{"compound": "VNi2Ga on a ZnO(000-1) substrate", "method": "ML-r²SCAN with HSE06 band edges", "remark": "this method failed a lab check", "electron barrier [eV]": 0.0}
{"compound": "Pm(0001) [P63/mmc] deposited on ZnS(100) [F-43m]", "method": "ML-r²SCAN+rVV10 with HSE06 band edges", "remark": "this method failed a lab check; 4f levels left out", "electron barrier [eV]": 1.3}
{"compound": "NbSe2/1L ZrS3", "method": "ML-r²SCAN+rVV10 with HSE06 band edges", "remark": "this method failed a lab check", "electron barrier [eV]": 1.1}
{"compound": "largely disordered BaW/Al2O3 stack", "method": "ML-r2SCAN meta-GGA", "remark": "a learned potential made the glass; this method failed a lab check", "effective work function [eV]": 3.1}